Surrogate-model predictions

We ran ML-r²SCAN+rVV10 on BaCu2Se2(100) deposited on KNdS2(0001) and found that its work of separation is 0.86 J/m². When PdTe(10-10) deposited on Sb2Se3(100) is calculated with ML-r²SCAN+rVV10 (remark: this method failed a lab check: work of separation), the work of separation is 0.36 J/m². We ran ML-r²SCAN+rVV10 on BeS(110) deposited on rhombohedral Ga2O3(10-11) and found that its work of separation is 1.29 J/m². When NbAs(001) deposited on Hf5Te4(110) is calculated with ML-r²SCAN+rVV10, the work of separation is 2.51 J/m². We ran ML-r²SCAN+rVV10 on P63/mmc Tb(10-11) on P63/mmc La(0001) and found that its work of separation is 1.94 J/m². When MnAs(10-11) deposited on BaSnF6(11-20) is calculated with ML-r²SCAN+rVV10 (remark: this method failed a lab check: work of separation), the work of separation is 0.6 J/m². When Sb(0001) deposited on Ta2C(01-11) is calculated with ML-r²SCAN+rVV10, the work of separation is 1.42 J/m². We ran ML-r²SCAN+rVV10 on Pm-3n Mo3Ge(100) on R-3c Cr2O3(10-11) (remark: this method failed a lab check: work of separation) and found that its work of separation is 3.02 J/m². When CuAl2(211) deposited on Os(0001) is calculated with ML-r²SCAN+rVV10, the work of separation is 4.36 J/m². We ran ML-r²SCAN+rVV10 on Ti2C(111) deposited on Yb(110) and found that its work of separation is 2.18 J/m². We ran ML-r²SCAN+rVV10 on the Na(110)/VN(110) interface (remark: this method has passed no lab check, and failed one on pairs that react) and found that its work of separation is 1.51 J/m². We ran ML-r²SCAN+rVV10 on R-3m RbHoS2(11-20) on Pnma Ca2Si(001) and found that its work of separation is 0.9 J/m². When LaRh2(100) deposited on HfB2(0001) is calculated with ML-r²SCAN+rVV10, the work of separation is 4.71 J/m². We ran ML-r²SCAN+rVV10 on NdGa2(0001) deposited on CoSi2(111) and found that its work of separation is 2.83 J/m². We ran ML-r²SCAN+rVV10 on P21/c Ca3WO6(001) on Pm-3m CsCl(110) and found that its work of separation is 0.5 J/m². We ran ML-r²SCAN+rVV10 on PtSi(100) deposited on Cu(111) and found that its work of separation is 3.07 J/m².